Output of a DFT surrogate for real and hypothetical materials:

According to ML-r2SCAN+rVV10, 1L-WSe₂ in contact with Au(111) has an unrelaxed W_sep of 0.62 J m-2.
At the ML-r2SCAN+rVV10 level, monolayer HfS2 on IrTe2 shows an unrelaxed W_sep of 0.26 J m-2.
According to ML-r2SCAN+rVV10, 1L-GeSe in contact with Au(111) has an unrelaxed W_sep of 0.89 J m-2.
According to ML-r2SCAN+rVV10, 1L-GaS in contact with Al(111) has an unrelaxed W_sep of 0.30 J m-2.
According to ML-r2SCAN+rVV10, 1L-WS₂ in contact with Ag(111) has an unrelaxed W_sep of 0.63 J m-2.
At the ML-r2SCAN+rVV10 level, 1L-WSSe (Se side down) in contact with Rh(100) shows an unrelaxed W_sep of 1.38 J m-2.
According to ML-r2SCAN+rVV10, 1L-HfSe₂ in contact with HfN(100) has an unrelaxed W_sep of 1.63 J m-2.
According to ML-r2SCAN+rVV10, 1L-MoSSe (S side down) in contact with Sc(0001) has an unrelaxed W_sep of 3.03 J m-2.
At the ML-r2SCAN+rVV10 level, 1L-SnS in contact with Fe(110) shows an unrelaxed W_sep of 3.09 J m-2.
At the ML-r2SCAN+rVV10 level, 1L-PdS₂ in contact with VS₂ shows an unrelaxed W_sep of 0.31 J m-2.
According to ML-r2SCAN+rVV10, 1L-MoTe₂ in contact with Au(111) has an unrelaxed W_sep of 0.77 J m-2.
At the ML-r2SCAN+rVV10 level, 1L-Sb₂Te₃ in contact with MoSi₂(110) shows an unrelaxed W_sep of 1.23 J m-2.
According to ML-r2SCAN+rVV10, monolayer ZrS3 on W(110) has an unrelaxed W_sep of 4.91 J m-2.
According to ML-r2SCAN+rVV10, 1L-h-BN in contact with TiTe₂ has an unrelaxed W_sep of 0.25 J m-2.
At the ML-r2SCAN+rVV10 level, 1L-WSSe (Se side down) in contact with Mg(101̄0) shows an unrelaxed W_sep of 0.43 J m-2.
At the ML-r2SCAN+rVV10 level, 1L-MoSe₂ in contact with TiN(110) shows an unrelaxed W_sep of 1.19 J m-2.
According to ML-r2SCAN+rVV10, monolayer SnO on HfN(100) has an unrelaxed W_sep of 1.18 J m-2.
At the ML-r2SCAN+rVV10 level, 1L-MoTe₂ in contact with Re(101̄0) shows an unrelaxed W_sep of 1.61 J m-2.
According to ML-r2SCAN+rVV10, monolayer GeSe on Zn(0001) has an unrelaxed W_sep of 0.59 J m-2.
At the ML-r2SCAN+rVV10 level, monolayer MoSSe (S side down) on Au(111) shows an unrelaxed W_sep of 0.64 J m-2.
According to ML-r2SCAN+rVV10, 1L-antimonene in contact with Au(110) has an unrelaxed W_sep of 1.13 J m-2.
According to ML-r2SCAN+rVV10, monolayer Bi2Te3 on Nb(100) has an unrelaxed W_sep of 4.19 J m-2.
According to ML-r2SCAN+rVV10, 1L-MoS₂ in contact with Cu₃Au(111) has an unrelaxed W_sep of 0.84 J m-2.
At the ML-r2SCAN+rVV10 level, monolayer MoSSe (Se side down) on Ta2Se shows an unrelaxed W_sep of 0.34 J m-2.